{"compound": "hexagonal La5MgFe7SiAs3", "space_group": "P63/mcm, hexagonal", "method": "ML-r2SCAN", "magnetic polarization J [T]": 0.01}